According to ML-HSE06, TiPtSr2S6 (I4/m) has an α_e of 39.1 Å³ per formula unit.
According to ML-HSE06, U2Na2CO8F2 (I4_1/amd) has an α_e of 19.3 Å³ per formula unit.